{"formula": "P6/mmm TaB2(10-12) on Fm-3m Rb2SnCl6(100)", "xc": "ML-r2SCAN+rVV10 with HSE06 band edges", "remark": "this method failed a lab check", "Schottky barrier height for electrons [eV]": 0.45}